Rough figures, taken from calculations and perturbed at random.

As for Mg migration by the vacancy mechanism in Ti (P63/mmc, hcp, on Ti's site, paired with a vacancy of Ti), the activation energy of the diffusion coefficient with approximate r2SCAN comes out at about 3.2 eV.
For a (10-15) grain boundary in Ru with C in hole 1 and O in hole 2 and C for its tight atom, the approximate r²SCAN (Ansatz, on a learned potential's structure, mesh ang: 32) E_seg per defect is about -1.4 eV.
This section concerns Pᵢ diffusion in SiGe (No. 216, ordered zinc-blende, 1+ charge state), whose E_mig for 3D diffusion in approximate r2SCAN is about 0.8 eV.
For the lanthanum-aluminum pair (La(Hf)–Al(Si)) in HfSiO₄ (No. 141) (remark: Al_Si–La_Hf can rearrange into a lower defect), approximate PBE0 gives the (-/0) thermodynamic transition level above the valence band edge as 1.01 eV.
The conduction band offset ΔE_c (positive if lower in the substrate) for Fd-3m Si(100) on P63/mmc SrAgP(10-10), according to approximate r²SCAN+rVV10 with HSE06 band edges, is -0.2 eV.
Density functional theory with approximate r2SCAN puts the dopant segregation energy (interface minus Ge bulk) for N in place of Ge or Si at the interface of Ge on Si0.25Ge0.75(001) (0.79×10¹⁴ per cm²) (remark: another sort of site lies lower; the alloy is an ordered stand-in) at about -0.10 eV.
